A fitted model's guesses for materials that may not exist

- hexagonal MoS2 (0001)/HgCdTe2 (112) [zincblende (110)] junction, fit 2: ML-r2SCAN+rVV10 with HSE06 band edges valence band offset (MoS2 relative to HgCdTe2) -0.48 eV
- monoclinic YZn8Ca7O16 (#12): ML-HSE06 predicted energy band gap 0.00 eV
- film of HfRh on GaSb (001): ML-r²SCAN specific interfacial energy 0.42 J/m^2
- amorphous Sb18Ge7In75: ML-r²SCAN (remark: a learned potential made the glass) low-frequency dielectric constant 27.8